Machine-learning estimates:

At the ML-r²SCAN level, VZr3CN3 (#221) shows a T_vis of a 10 nm film of 48.3 %.
At the ML-r²SCAN level, the (02-21) face of GaSiCN (#156) (from the bulk band edges) shows an E_vac − E_CBM of 2.60 eV.
According to ML-r²SCAN, Sc2Ru5SiH2 (#127) has an E_coh per atom of 5.44 eV/atom.
At the ML-r2SCAN+rVV10 level, Rb2Ge2MnS5 (Pnma) shows an average sound speed v_avg of 2.12 km s⁻¹.
At the ML-r²SCAN level, Ba2ZnBi (#11) shows an average interband contribution to Im(ε) in the 800–2500 nm range of 10.2.
According to ML-r²SCAN, LaGeB (Imma) has an elastic tensor component C66 of 59.0 GPa.
According to ML-r2SCAN+rVV10, InTeAsS6 (#5) has a ⟨ωph⟩ of 192 cm⁻¹.
At the ML-r2SCAN+U shifted to the HSE06 gap level, KNiF4 (#14) shows a reciprocal dispersive power of 12.8.
According to ML-r²SCAN, Zn5Bi (#155) has an average volume per atom of 18.4 Å^3/atom.
At the ML-DD-r2SCANH with spin-orbit coupling level, S3O4 (#152) shows a difference between the lowest direct and fundamental band gaps (E_dir − Eg) in DD-r2SCANH of 0.044 eV.
According to ML-r2SCAN+rVV10, AmCd6Br3N9Cl4 (#19) has a Pugh's ductility index (B/G) of 2.77.
According to ML-r2SCAN+rVV10, AuS2 (#12) (temp. 300 K) has a median vg (heat carriers) of 1.93 km s⁻¹.
According to ML-r2SCAN+U, K2Ti3Se2O10 (#14) (temp. 300 K) has a median lifetime of heat-carrying phonons of 2.05 ps.
At the ML-r2SCAN+rVV10 shifted to the HSE06 gap level, BaZn(CO3)2 (R3) shows a lowest photon energy with direct absorption coefficient α_dir ≥ 1 μm⁻¹ of 6.48 eV.
According to ML-r²SCAN, Ba4AgSn3 (Pmm2) has a ħω_p (max) of 2.34 eV.
At the ML-r²SCAN level, In2Ni5Ge5 (#14) shows a Ranganathan–Ostoja-Starzewski anisotropy index of 0.31.